Within ML-r2SCAN meta-GGA, VIr₃/ZnO(0001̄) is found to have an interface energy of 1.69 J m⁻².
Within ML-r2SCAN meta-GGA, ZrOs/H-terminated diamond(111) is found to have an interface energy of 1.18 J m⁻².